A fitted model's guesses for known or invented materials:

Task: estimate the ML-r2SCAN meta-GGA result for Be2Ti2As3P (P1).
Answer: C11 179 GPa